# Output of a DFT surrogate for materials that may not exist

* a-B0.35Si0.31Zr0.18Al0.16O1.75: ML-r2SCAN+rVV10 (remark: a learned potential made the glass) Young's modulus 64 GPa
* Fe0.57Co0.19Hf0.16B0.08 metallic glass: ML-r2SCAN (remark: a learned potential made the glass; the modulus is about 15% above a fully relaxed glass's) Young's modulus 139 GPa
* a-Sn0.48Si0.44Zr0.08Ox: ML-r2SCAN+rVV10 (remark: a learned potential made the glass) Young's modulus 86 GPa
* amorphous Si59Al41 oxynitride with 25% N: ML-r2SCAN+rVV10 (remark: a learned potential made the glass) Young's modulus 135 GPa